Formula & Symmetry & Theory & Remark & Result \\
\hline
In$_6$MgCa$_7$Te$_{17}$ & P1, triclinic & ML-r2SCAN+rVV10 & - & static dielectric constant 12.0 \\
La$_x$Bi$_{1-x}$ScO$_3$ (x = 0.5)/LaAl$_x$Sc$_{1-x}$O$_3$ (x = 0.75) heterostructure, coherently strained to (001)-oriented SrSnO$_3$ & - & an ML model of a dielectric-dependent hybrid + spin-orbit coupling & this method failed a lab check & electron barrier from the first layer into the second 1.30 eV \\
Ti$_5$Sn$_3$/β-Ga$_2$O$_3$(001) & - & ML-r2SCAN with HSE06 band edges & this method failed a lab check & electron barrier -0.04 eV \\
glassy Lu$_{0.46}$Sn$_{0.23}$Si$_{0.16}$Zr$_{0.15}$ & - & ML-r2SCAN+rVV10 & a learned potential made the glass & formation energy -0.54 eV/atom \\